| crystal | space group | method | predicted electronic band gap [eV] |
|---|---|---|---|
| Br18Cu5Fe2Rb2V | R3m | ML-HSE06 | 0.96 |